Predictions of a model fitted to DFT for possibly hypothetical materials (not simulated directly).

Formula  Symmetry  Method  Shear modulus [GPa]
Mo1 Ti2 V1  No. 216  ML-r2SCAN  27
Ca4 Pd1 Pt1  No. 123  ML-r2SCAN  19
Cu1 Fe9 Pd2 Zr15  No. 8  ML-r2SCAN  39
Al3 C1 Ti3  No. 227  ML-r2SCAN  105